Read every value below as a machine-learned estimate of what the stated method would give, not as a calculation or measurement. Some random noise has been added.

Applied to Bi on Si's site next to Hf on Ge's site in zinc-blende SiGe (F-43m, an ordered alloy), ML-estimated HSE06 gives the binding energy (positive if they attract) (between neutral defects) as 1.6 eV.
For substitutional Cd on the Ga site neighboring C at an interstitial site (Cd_{Ga}–C_{i}) in monoclinic gallium sesquioxide, the pairing energy for neutral pair from neutral constituents (> 0 is attractive) expected from ML-estimated HSE06 is about 1.93 eV.
For the dopant segregation energy of substitutional magnesium on the Si site at the interface of Si(110) with an overlayer of PdGa5 (remark: an idealized interface), ML-estimated r2SCAN yields -2.61 eV.
In this work, the interface segregation energy for carbon substituting for Si in the interfacial region of Cr (bcc)/SiGe(001) (remark: an idealized interface) at the ML-estimated r2SCAN level is about -1.7 eV.
For the In(101)/Ta-terminated tungsten carbide-structured TaN(0001) boundary decorated with boron at 0.43 monolayer coverage (remark: not checked against measurements), we find the ML-estimated r2SCAN interfacial work of separation to be 2.9 J/m².
The table lists the ML-estimated HSE06 binding energy (positive if they attract) (between neutral defects) for a cobalt–carbon defect pair (Co_Si–C_i) in diamond cubic Si (Fd-3m, cubic) as 1.75 eV.
Here the relaxed separation energy per unit area for Sb(0001)/LaPO4(010) with an amount of chromium equivalent to 0.38 ML between film and substrate (remark: not checked against measurements) is given by ML-estimated r2SCAN as 0.3 J/m².
ML-estimated HSE06 predicts the binding energy (positive if they attract) (between neutral defects) for the Ta interstitial complexed with the O interstitial in zinc-blende gallium arsenide to be 1.4 eV.
Question: For Ni(001) bonded to MgO(001) with 11.4 chromium atoms per square nanometre in between (remark: not checked against measurements), what is the interfacial work of separation (both surfaces relaxed, impurity retained by the one that binds it more strongly) in ML-estimated r2SCAN? Answer: about 1.0 J/m².
Based on ML-estimated r2SCAN, the interface segregation energy for an interface between Al (fcc) and Ge(111) containing carbon at a site normally held by Ge (remark: an idealized interface) is estimated at -1.61 eV.
The ML-estimated r2SCAN data give the interfacial work of separation (both surfaces relaxed, impurity retained by the one that binds it more strongly) for the Cu(111)/LiTaO3(10-10) boundary decorated with 5.0e14 chlorine atoms per square centimetre (remark: not checked against measurements) as about 0.0 J/m².
ML-estimated HSE06 puts the binding energy of the complex for neutral pair from neutral constituents (energy cost of separating the pair) for Ru on Si's site next to interstitial Au in zinc-blende SiGe (F-43m, an ordered alloy) at 2.4 eV.
ML-estimated HSE06 predicts the stepwise interstitial binding energy for a single hydrogen interstitial held at a vacancy with four Sb on neighbouring lattice sites in diamond cubic Si (remark: all defects neutral) to be 1.5 eV.
Going by ML-estimated HSE06, the pairing energy for neutral defects (isolated defects minus complex) for Hf on Ge's site next to O on Ge's site in diamond-cubic Ge (Fd-3m) should be 3.3 eV.
Within the ML-estimated r²SCAN+rVV10 approximation, the relaxed work of adhesion for an overlayer of Ir(111) on Pt-terminated PtCoO2(0001) with 10.4 atoms/nm² of hydrogen at the buried interface (remark: this method has passed no lab check, and failed one on pairs that react) takes the value 3.17 J/m².
Q: What is the ML-estimated HSE06 association energy (energy cost of separating the pair) for neutral pair from neutral constituents for a nearest-neighbor Ru_Ge–Fᵢ pair in zinc blende SiGe (F4̄3m, long-range-ordered alloy)? A: 0.42 eV.
